Formula  Symmetry  Method  Longitudinal sound speed [km/s]
ZrNiAs  Pnma, no. 62  ML-r2SCAN  5.80
Cu₁₀Si₃Sn₅Ge₂Pd₁₅  R3̄m, no. 166  ML-r2SCAN  4.48
Sc₆SiAs₂Se₃  C2/m, no. 12  ML-r2SCAN  5.96
Al₄₈Ga₂₄AgSn₃  R3m, no. 160  ML-r2SCAN  5.37
TaCoRh  F4̄3m, no. 216  ML-r2SCAN  5.15
Hf2Sn3PtRh6  P4/m  ML-r2SCAN  4.68
ScGa₃  I4/mmm, no. 139  ML-r2SCAN  4.93
Ca₃Nb₂VO₉  P3̄m1, no. 164  ML-r2SCAN+U  7.83
Pt4GaAl3  R3  ML-r2SCAN  4.80
LaMgPd₂Pt₂  P3̄m1, no. 164  ML-r2SCAN  3.98
TiNbNi9Al  P4mm  ML-r2SCAN  6.48
TaVNi₆  P4/mmm, no. 123  ML-r2SCAN  5.90